Estimates, from a fitted model

# ML-estimated E_g [electron-volts]; ML-estimated static dielectric constant; ML-estimated Debye characteristic temperature [kelvins]; ML-estimated enthalpy of formation [eV/at.]
FeLiSe2 (P21/c, no. 14), 0.64, 14, 218, -0.75
CoC1.2Zr0.8S2N2, 2.4, 11, 296, -0.51
Mn2Ce2Mg6Se2O11, 2.3, 13, 455, -2.78
Rb4SnI6, 2.9, 7.5, 106, -1.35
RbAlSb2S6, 2.3, 18, 201, -0.76
Sr4InNbO8 (Cmmm, no. 65), 3.9, 22, 422, -2.98
ZnO0.42S0.58, 3.0, 9, 357, -1.34
BaEu2Sb2, 0.8, 16, 182, -1.30
Hg0.99Ba0.01O, 2.2, 10, 144, -0.49
Rb2SnGeBr6, 2.1, 18, 136, -1.26
Na0.25Li0.75B15, 0.8, 11, 1179, -0.16
Ag6SbS5Br, 1.4, 14, 157, -0.22
InSb0.05P0.95 (F-43m, no. 216), 1.2, 13, 294, -0.33
NaAgTe, 1.2, 15, 172, -0.60
Cs6Ta2.63Nb1.37S22, 1.9, 8, 162, -1.03
RbDy0.2Lu0.8O2, 5.3, 14, 337, -3.01